# Learned estimates of DFT results (not simulated directly)

Crystal; Symmetry; Method; Result
Al2 Pu1 V1; Cmcm; ML-r2SCAN, quasi-harmonic to first order; mean linear thermal expansion at 300 K by r2SCAN 12 10⁻⁶/K
Hg1 Ni2 Sc1; Fdd2; ML-r2SCAN, quasi-harmonic to first order; mean linear thermal expansion at 300 K by r2SCAN 15 10⁻⁶/K
La6In2Fe15CoN4; P-1; ML-r2SCAN, quasi-harmonic to first order; mean linear thermal expansion at 300 K by r2SCAN 10 10⁻⁶/K
Al3 Lu16 Sb2 Te26; Pmm2; ML-r2SCAN, quasi-harmonic to first order; mean linear thermal expansion at 300 K by r2SCAN 11 10⁻⁶/K
Cu2 Rh1 Sc1; F-43m; ML-r2SCAN, quasi-harmonic to first order; mean linear thermal expansion at 300 K by r2SCAN 13 10⁻⁶/K
Mo1 N6 Zr3; Ia-3; ML-r2SCAN; mean linear thermal expansion at 300 K 8 ppm/K
Ni1 O5 Ti2; Cmcm; ML-r2SCAN, quasi-harmonic to first order; mean linear thermal expansion at 300 K by r2SCAN 6 10⁻⁶/K
Ga2TeSe; Cm; ML-r2SCAN, quasi-harmonic to first order; mean linear thermal expansion at 300 K by r2SCAN 11 10⁻⁶/K
B2 N2 Zr3; P-6m2; ML-r2SCAN, quasi-harmonic to first order; mean linear thermal expansion at 300 K by r2SCAN 6 10⁻⁶/K
La6AgAu2S3; P63/mmc; ML-r2SCAN; mean linear thermal expansion at 300 K 12 ppm/K
Al1 F9 Sc2; P-3m1; ML-r2SCAN, quasi-harmonic to first order; mean linear thermal expansion at 300 K by r2SCAN 7 10⁻⁶/K
Co9 Fe1; P-6m2; ML-r2SCAN, quasi-harmonic to first order; mean linear thermal expansion at 300 K by r2SCAN 12 10⁻⁶/K
Ba2 K2 Np1 O6; C2/m; ML-r2SCAN, quasi-harmonic to first order; mean linear thermal expansion at 300 K by r2SCAN 16 10⁻⁶/K
Th3Ti2Al2N4; Pm-3m; ML-r2SCAN, quasi-harmonic to first order; mean linear thermal expansion at 300 K by r2SCAN 8 10⁻⁶/K
Ba3 Ge3 Zn1; C2/m; ML-r2SCAN, quasi-harmonic to first order; mean linear thermal expansion at 300 K by r2SCAN 17 10⁻⁶/K
ordered Sr0.75Ca0.25Ge2; R32; ML-r2SCAN, quasi-harmonic to first order; mean linear thermal expansion at 300 K by r2SCAN 14 10⁻⁶/K